Estimates for ideal, clean interfaces

Formula  Functional  Remark  Work of separation W_sep [J m-2]
hexagonal Hf5Si3(10-10) on an orthorhombic BaPd(010) substrate  estimated r2SCAN+rVV10  -  1.8
Pm-3m SmRh(110) on P4/nmm PbClF(001)  estimated r2SCAN+rVV10  this method failed a lab check: work of separation  0.9
cubic La(111) on a cubic HfO2(111) substrate  estimated r2SCAN+rVV10  this method failed a lab check: work of separation  1.7
orthorhombic Ca2Si(001) on an orthorhombic GeSe(100) substrate  estimated r2SCAN+rVV10  -  1.2
Pnma SrRuO3(010) on F-43m ZnSe(100)  estimated r2SCAN+rVV10  this method failed a lab check: work of separation  1.5
cubic Ti2C(100) on a B2 TiTc(110) substrate  estimated r2SCAN+rVV10  -  4.1
N-ended ε-Fe2N-type Ta2N(11−21) with an Al(111) overlayer  estimated r2SCAN+rVV10  this method has passed no lab check, and failed one on pairs that react  1.9
trigonal ThCu2P2(0001) on a zinc-blende BeTe(111)A substrate  estimated r2SCAN+rVV10  -  1
P-3m1 La2O2S(0001) on P-3m1 SrMg2N2(0001)  estimated r2SCAN+rVV10  -  0.9
P-3m1 SrMg2Bi2(0001) on P63/mmc GaSe(0001)  estimated r2SCAN+rVV10  -  0.3
orthorhombic Pb3O4(100) on a rhombohedral NaTlO2(10-14) substrate  estimated r2SCAN+rVV10  -  0.7
cubic ThN(100) on a cubic ScS(100) substrate  estimated r2SCAN+rVV10  -  2.3
P213 CoSi(100) on F-43m HfPdSn(100)  estimated r2SCAN+rVV10  this method failed a lab check: work of separation  3.1
cubic LaRh2(110) on a monoclinic MoO2(100) substrate  estimated r2SCAN+rVV10  -  2.1
cubic LuRh2(110) on a tetragonal Hf5Te4(100) substrate  estimated r2SCAN+rVV10  -  2
I4/mmm TiH2(101) on Fm-3m SrTe(100)  estimated r2SCAN+rVV10  this method failed a lab check: work of separation  0.6
C-ended antiperovskite-type Ti3AlC(111) with a Ca(111) overlayer  estimated r2SCAN+rVV10  this method has passed no lab check, and failed one on pairs that react  2.6
I4/mcm Fe2B(001) on P4/nmm InBi(001)  estimated r2SCAN+rVV10  -  1.4
anti-Ruddlesden-Popper Ca4P2O(001) on an orthorhombic AlTaO4(001) substrate  estimated r2SCAN+rVV10  -  1.1
1T-PdTe2(0001) on a cubic BaNbO3(100) substrate  estimated r2SCAN+rVV10  -  1.2
cubic LuMg(100) on a tetragonal Mo2B(001) substrate  estimated r2SCAN+rVV10  -  3.4
tetragonal Hf3Te2(001) on an α-B6O(01-12) substrate  estimated r2SCAN+rVV10  this method failed a lab check: work of separation  0.9
bcc Li(110) on an orthorhombic FeAl3Si2(110) substrate  estimated r2SCAN+rVV10  -  1.8
fcc Au(111) on a cubic CuI(111)A substrate  estimated r2SCAN+rVV10  this method failed a lab check: work of separation  0.9